Output of a DFT surrogate for known or invented materials

crystal  space group  case  functional  defect formation enthalpy ΔH_f [eV]
MgAlSi10BO24  P1  neutral O vacancy, O-rich  ML-r²SCAN  5.27
orthorhombic LaB₂P₃  No. 40  neutral La vacancy (V(La)), lanthanum-rich environment  ML-r²SCAN  5.60
triclinic Zn₂Zr₃HN₅  No. 2  neutral N vacancy (V(N)), nitrogen-rich environment  ML-r²SCAN  2.55
orthorhombic AgPtCa  No. 74  neutral Ag vacancy (V(Ag)), silver-rich environment  ML-r²SCAN  0.96